Estimates, from a fitted model

# ML-estimated Debye θ [K]; ML-estimated thermal conductivity [W/(m K)]
Ho₂SnH₂O₆, 429, 1.97
EuPt13, 231, 30.7
LaZrFe, 199, 4.00
Al1.01Rh0.0495Co0.4455Ni0.495, 526, 33.5
InGe₄, 249, 19.8
EuZn₁₁ (I4₁/amd), 322, 24.2
LaSnNi₄, 285, 12.1
Bi₀.₁₅Pb₁.₈₅Pd, 158, 14.3
C₂B, 968, 85
GdTlCu₄, 263, 1.81
YAs₂Rh₂, 321, 16.1
AuInS₂, 178, 3.53
Ni₀.₂Au₀.₈, 190, 101
Ti₂.₂Mn₀.₈, 407, 11.2
MoTiZr, 272, 18.2
Mg₂Ir₅PtC₂, 266, 14.5
NH4RuC5O5Cl0.7F0.3, 250, 2.16
GaGeSe3, 205, 1.88
GdInBi, 165, 10.5
Os₀.₆Pd₀.₄Se₂, 217, 5.7
HfPr₄Sn₈, 224, 8.6
Lu0.6Sc0.4, 208, 12.1
Ta₀.₃₂Fe₀.₆₈, 407, 12.6
Mg₃Cu₇B₂, 369, 55
B₃W₂Cl₂₁, 148, 1.29
Ta2V1.2Si2.8, 477, 11.4
CeMgSi₀.₅Ge₀.₅, 293, 1.82
YHfB₄, 740, 68
I₂O₇, 275, 5.6
YCu3Ir4O12, 375, 4.63
CuIr₂Te₃.₆₉S₀.₃₁, 161, 2.89
LuSn2, 231, 24.2